Estimated by a model fitted to DFT

Pd3Te2(110) [Cmcm] on In(101) [I4/mmm] by ML-estimated r2SCAN+rVV10 -> separation work 1.72 J/m2
Fd-3m LaRh2(110) on Pnma GaO2H(100) by ML-estimated r2SCAN+rVV10 (remark: this method failed a lab check: work of separation) -> separation work 1.1 J/m2
Ag(111) [Fm-3m] on SrZrO3(010) [Pnma] by ML-estimated r2SCAN+rVV10 (remark: this method failed a lab check: work of separation) -> separation work 0.89 J/m2
Er(0001) [P6_3/mmc] on MoSi2(110) [I4/mmm] by ML-estimated r2SCAN+rVV10 -> separation work 3.62 J/m2
P-3m1 MgCl2(0001) on Fdd2 Ba3P4(100) by ML-estimated r2SCAN+rVV10 -> separation work 0.18 J/m2
Fm-3m KF(100) on P4/nmm LaOCl(001) by ML-estimated r2SCAN+rVV10 -> separation work 0.2 J/m2
Fd-3m HfW2(111) on Pm-3m TiRu(100) by ML-estimated r2SCAN+rVV10 -> separation work 5.32 J/m2
HoTe(100) [Fm-3m] on Ru(0001) [P6_3/mmc] by ML-estimated r2SCAN+rVV10 -> separation work 2.51 J/m2
BaS3(101) [P-42_1m] on MgAl2Se4(0001) [R-3m] by ML-estimated r2SCAN+rVV10 -> separation work 0.26 J/m2
Fm-3m PtSn2(110) on Pm-3m TbZn(110) by ML-estimated r2SCAN+rVV10 -> separation work 2.03 J/m2
Ti(0001) deposited on pseudobrookite-type Ta3N5(110) by ML-estimated r2SCAN+rVV10 (remark: this method failed its lab check) -> ideal work of separation (W_sep) 4.07 J/m2
Sr(10-10) [P6_3/mmc] on YCu5(11-21) [P6/mmm] by ML-estimated r2SCAN+rVV10 -> separation work 1.68 J/m2